Approximate values from a learned model (not first-principles results)

| Crystal | Space group | Method | Onset of direct absorption at 10 per μm [eV] |
|---|---|---|---|
| orthorhombic Tb$_{2}$ZnS$_{4}$ | No. 62 | ML-r2SCAN shifted to the HSE06 gap | 4.1 |